Surrogate-model predictions for possibly hypothetical materials.

Formula, Space group, Case, Method, Remark, Result
ordered Sc0.25In0.75N, "Cm, No. 8", -, ML-r2SCAN, -, "isotopically pure average lattice thermal conductivity at 300 K (r2SCAN, BTE) 59 W m-1 K-1"
Cd3TeS2, Fdd2, N on Te's site, ML-r2SCAN+rVV10 with HSE06 band edges, further charges may be stable, charge-state transition level (0/1-) referenced to the VBM 0.14 eV
Li solute in hcp Co at 600 K, -, -, ML-r2SCAN, -, intergranular segregation free energy -0.20 eV
Ta2GaC(0001) deposited on LiF(100), -, -, ML-r2SCAN+rVV10 with HSE06 band edges, this method failed a lab check, n-SBH 5.11 eV
NbAu2(11-20) deposited on NiO(100), -, -, ML-r2SCAN+rVV10 with HSE06 band edges, this method failed a lab check, n-SBH 2.50 eV
C12H42Cl14N6Pb, P-1, -, ML-r2SCAN+rVV10, -, hole eff. mass 2.49 mₑ
Zr5Ge3 on AlGaAs2(001), -, -, ML-r2SCAN, -, interface energy E_int 0.23 J m-2
MgPdI2O6, "Cmmm, No. 65", carbon incorporated on the oxygen sublattice, ML-HSE06, further charges may be stable, charge-state transition level (0/1-) referenced to the VBM 1.88 eV